Estimates, from a fitted model

Each compound, then its ML-estimated formation enthalpy [eV/atom]
AgCl₄: -0.29
ruthenium tetroxide: -0.64
Cd₂Ge (Pnma): 0.01
Na3AlN2: -0.61
Li₃Se₃As (R3c): -0.94
SmGa: -0.70
Sn₀.₉In₀.₁S: -0.49
Tm₀.₉₆Se₀.₀₂Te₀.₉₈: -1.59
Be₂NCl: -1.44
FeGe₃ (P1̄): -0.04
ScTeBr: -1.63
SiGe2Se4: -0.37
Mo₃Eu (Pm3̄m): 0.11
ZrC0.8526B0.0174: -1.03
Si₄Pt₃: -0.53
NaI₀.₉₉F₀.₀₁: -1.50
Pb₂Eu₃F₁₆: -3.24
CeAs2 (I4/mmm): -1.14
GaLa: -0.66
Mo₃.₁₉Pt₀.₈₁: -0.09
PH3: 0.02
MgH₄I₂O₂: -1.18
Cs3Na3Tm6TeS15: -1.80
PbBi₂Cr₂MnO₈: -1.76